{"compound": "amorphous In25As36Se22S17", "method": "ML-DFT (r2SCAN)", "remark": "a learned potential made the glass", "static relative permittivity": 17.3}
{"compound": "sodium orthoniobate (Na3NbO4)", "space_group": "I-43m", "method": "ML-DFT (r2SCAN)", "average linear thermal expansion coefficient at room temperature [ppm/°C]": 19.9}
{"compound": "barium tin molybdenum oxide Ba3Sn2MoO9", "space_group": "C2/m", "method": "ML-r²SCAN+U", "enthalpy of formation [eV/atom]": -2.60}
{"compound": "MgSe0.125Te0.875/Cd0.8125Mg0.1875Te on CdTe(001)", "method": "ML-HSE06+SOC", "remark": "this method failed a lab check", "band offset VBM(first layer) − VBM(second layer) [eV]": -0.53}
{"compound": "La4Rh3 on InGaAs2(110)", "method": "ML-DFT (r2SCAN)", "interface energy per unit area [J/m²]": -1.21}
{"compound": "La7Mn10Sn4 intermetallic", "space_group": "P-6m2", "method": "ML-DFT (r2SCAN)", "enthalpy of formation [eV/atom]": -0.31}
{"compound": "sodium uranium oxide Na4U3O10", "space_group": "R3m", "method": "ML-r²SCAN+rVV10", "enthalpy of formation [eV/atom]": -2.97}
{"compound": "P42/mmc PtS(101) on R-3m RbDyS2(10-14)", "method": "ML-r²SCAN+rVV10 with HSE06 band edges", "remark": "4f levels left out", "band offset VBM(film) − VBM(substrate) [eV]": 0.92}
{"compound": "C2/m SrBi2O4(100) on P4/nmm SnO(001)", "method": "ML-r²SCAN+rVV10 with HSE06 band edges", "band offset VBM(film) − VBM(substrate) [eV]": -1.21}
{"compound": "amorphous Zn0.6Ca0.28Y0.12O0.657N0.268", "method": "ML-r²SCAN+rVV10", "remark": "a learned potential made the glass", "mass density [g/cm^3]": 4.62}
{"compound": "magnesium palladium arsenide Mg2Pd8As", "space_group": "P4/mmm", "method": "ML-DFT (r2SCAN)", "predicted energy gap [eV]": 0.00}
{"compound": "Hf8Mg3ZnAgPd3", "space_group": "P321", "method": "ML-DFT (r2SCAN)", "Drude plasma frequency [eV]": 2.50}
{"compound": "palladium gallium phosphide Pd2Ga2P", "space_group": "Ccc2", "method": "ML-DFT (r2SCAN)", "predicted energy gap [eV]": 0.00}
{"compound": "Ce(001) on a Ca-terminated orthorhombic perovskite-type CaZrO3(010) substrate", "method": "ML-r²SCAN+rVV10", "remark": "this method failed a lab check", "work of separation [J/m²]": 1.37}
{"compound": "strontium lutetium selenide SrLu2Se4", "space_group": "Pnma", "system": "temperature: 300", "method": "ML-DFT (r2SCAN)", "directionally averaged lattice thermal conductivity κ_l at room temperature for a monoisotopic composition (Peierls–Boltzmann equation, r2SCAN) [W/(m·K)]": 2.06}
{"compound": "titanium silicide TiSi3", "space_group": "I4/mmm", "method": "ML-DFT-PBEsol", "enthalpy of formation [eV/atom]": -0.39}
{"compound": "amorphous 45.2HfO2·41.8ZrO2·9Y2O3·4Sc2O3", "method": "ML-r²SCAN+rVV10", "remark": "a learned potential made the glass", "mass density [g/cm^3]": 6.99}
{"compound": "amorphous Si0.64Mg0.36O1.497N0.096", "method": "an ML model of a learned potential", "mass density [g/cm^3]": 2.53}
{"compound": "VPd2Pt3 intermetallic", "space_group": "P21/m", "method": "ML-DFT (r2SCAN)", "Drude plasma frequency [eV]": 3.35}
{"compound": "Pt6OF", "space_group": "R-3", "system": "(10-14) surface", "method": "ML-DFT (r2SCAN)", "surface energy per unit area [J/m²]": 0.89}
{"compound": "lithium diselenide (Li2Se2)", "space_group": "P63/mmc", "system": "neutral point defect Va_Li, lithium chemical potential at its upper limit", "method": "ML-r²SCAN+rVV10", "E_f [eV]": 2.77}
{"compound": "1L WS2/RhTe2", "method": "ML-r²SCAN+rVV10", "unrelaxed separation energy per unit area [J/m²]": 0.30}
{"compound": "Ta(110) on ZnO(11−20) (wurtzite structure)", "method": "ML-r²SCAN+rVV10 with HSE06 band edges", "Schottky barrier to the conduction band [eV]": -0.26}
{"compound": "rubidium gadolinium aluminum oxide Rb3GdAl2O6", "space_group": "P63/mcm", "method": "ML-DFT (r2SCAN)", "enthalpy of formation [eV/atom]": -2.70}
{"compound": "Mg2GeO4", "space_group": "Fd-3m", "system": "Ag on Mg's site", "method": "ML-r²SCAN with HSE06 band edges", "remark": "further charges may be stable", "E(0/−1) - E_VBM [eV]": 3.09}
{"compound": "hafnium titanium vanadium oxide HfTi7V16O56", "space_group": "R-3", "method": "ML-DFT (r2SCAN)", "static ε_r": 33.1}
{"compound": "LiMgGaTe3", "space_group": "Cc", "system": "(010) surface", "method": "ML-DFT (r2SCAN)", "ionization potential (IP) [eV]": 5.79}
{"compound": "Zr5Cd2B8Bi", "space_group": "P3m1", "method": "ML-DFT (r2SCAN)", "enthalpy of formation [eV/atom]": -0.79}
{"compound": "La2SiO4Te", "space_group": "Pbcm", "method": "ML-DFT (r2SCAN)", "CBM effective mass [m₀]": 5.6}
{"compound": "LiIn3As2Se2", "space_group": "P-4m2", "method": "ML-r²SCAN+rVV10", "modulus of elasticity in shear [GPa]": 20.1}
{"compound": "V2Zr2Ge", "space_group": "P4/mmm", "method": "ML-DFT-PBEsol", "modulus of elasticity in shear [GPa]": 51}
{"compound": "Y5Ge3 deposited on AlGaN2(10-10)", "method": "ML-DFT (r2SCAN)", "interface energy per unit area [J/m²]": 0.12}